BaNbF7 [Pa-3], Mo on Nb's site by ML-DD-RSH-CAM (remark: further charges may be stable) → trap level Et − Ev (0/-) 6.9 eV